Estimated by a model fitted to DFT

| Crystal | Functional | Remark | Work of separation [J/m²] |
|---|---|---|---|
| film of AlP (100) (F-43m) on InGaP2 (112) (P-4m2) [zincblende (110)] | ML-r2SCAN+rVV10 | - | 1.5 |
| film of Li (110) (Im-3m) on CsCuO (100) (Cmcm) | ML-r2SCAN+rVV10 | this method failed a lab check: work of separation | 0.7 |
| film of ZrH2 (101) (I4/mmm) on InTe (100) (Fm-3m) | ML-r2SCAN+rVV10 | - | 1 |
| film of YZn (100) (Pm-3m) on CuScO2 (11-20) (P63/mmc) | ML-r2SCAN+rVV10 | this method failed a lab check: work of separation | 1.9 |